Machine-learning estimates, not calculations

A single Fe interstitial and an interstitial Fe atom on neighbouring sites in diamond cubic Si in Fd-3m was studied in ML-HSE06, where its binding energy (positive if they attract) (Fermi level at the valence band's top) equals 0 eV.

Within ML-estimated HSE06, the Cu interstitial as a nearest neighbour of one H atom in an interstitial position in monoclinic HfO2 in P21/c is found to have a binding energy of the pair in charge state +2 of 0.02 eV.